# Properties predicted by machine learning for materials that may not exist

TaNi2Ga/AlN(10-10) interface / ML-r2SCAN with HSE06 band edges (remark: this method failed a lab check) / electron barrier height: 2.68 eV
niobium-germanium [P4_2/n] / ML-DFT (r2SCAN) / resistivity ρ at 300 K: 158 μΩ cm
DyPd2Si [Pnma], (102)-oriented surface / ML-DFT (r2SCAN) / E_vac − EF: 3.60 eV
Al0.6875Ga0.3125P0.375Sb0.625/MgS on Zn0.5Mg0.5Se(110) / ML-HSE06 + spin-orbit coupling (remark: this method failed a lab check) / VBO (first layer relative to the second layer): 2.54 eV